{"compound": "Sc0.6Si0.4O1.7/Si3Ge", "method": "ML-r²SCAN with hybrid band edges", "remark": "a learned potential made the glass; this method failed a lab check", "electron barrier [eV]": 2.33}
{"compound": "La(BH4)3", "space_group": "#226", "method": "ML-DFT (r2SCAN)", "static dielectric constant": 5.46}
{"compound": "C5H6MnN2O6", "space_group": "#14", "system": "temp. 300 K", "method": "ML-r²SCAN+U", "isotopically pure lattice thermal conductivity [W/(m K)]": 1.55}
{"compound": "GeSe monolayer supported on As (0001)", "method": "ML-r²SCAN+rVV10 with HSE06 band edges", "remark": "this method failed a lab check", "electron barrier [eV]": 1.16}
{"compound": "Ag2ZnGeTe4", "space_group": "#121", "method": "ML-DFT (r2SCAN)", "predicted band gap [eV]": 0.00}
{"compound": "SrCrGe3 (100)", "space_group": "#107", "method": "ML-RPBE", "adsorption energy of H by RPBE [eV]": -0.01}
{"compound": "KSi3As2P", "space_group": "#55", "system": "Mo_As center", "method": "ML-r²SCAN+rVV10 with HSE06 band edges", "remark": "further charges may be stable", "transition level above valence band (+1/0) [eV]": 0.44}
{"compound": "PbI2 monolayer supported on ZrC (100)", "method": "ML-r²SCAN+rVV10 with HSE06 band edges", "remark": "this method failed a lab check", "electron barrier [eV]": -0.33}
{"compound": "amorphous Zr0.6Si0.23Ba0.17O1.83", "method": "ML-r²SCAN+rVV10", "remark": "a learned potential made the glass", "formation energy [eV/atom]": -3.47}
{"compound": "ZrO2/InAs", "method": "ML-r²SCAN with hybrid band edges", "remark": "a learned potential made the glass; this method failed a lab check", "electron barrier [eV]": 2.84}
{"compound": "SiO2/W3Tc interface", "method": "ML-DFT (r2SCAN)", "remark": "a learned potential made the glass", "unrelaxed work of separation [J/m²]": 1.77}
{"compound": "VNi2Ga/AlN (0001) interface", "method": "ML-r²SCAN with HSE06 band edges", "remark": "this method failed a lab check", "electron barrier [eV]": 2.40}
{"compound": "lead selenide", "space_group": "#225", "system": "N_Se center", "method": "ML-r²SCAN+rVV10 with HSE06 band edges", "remark": "further charges may be stable", "transition level above valence band (0/-1) [eV]": 0.00}
{"compound": "Au3Sn2Si", "space_group": "#15", "method": "ML-DFT (r2SCAN)", "formation energy [eV per atom]": -0.02}
{"compound": "Zr2Po3S3", "space_group": "#44", "method": "ML-r²SCAN and r²SCAN+rVV10", "electronic permittivity": 14.6}
{"compound": "CuNiPdS4", "space_group": "Imma", "method": "ML-hybrid DFT (HSE06)", "predicted band gap [eV]": 0.00}